# Learned estimates of DFT results for real and hypothetical materials (not first-principles results)

amorphous As-Sb (49 at.% Sb, balance As)
functional: ML-HSE06 hybrid DFT
remark: a learned potential made the glass
estimated gap without tail states: 1.37 eV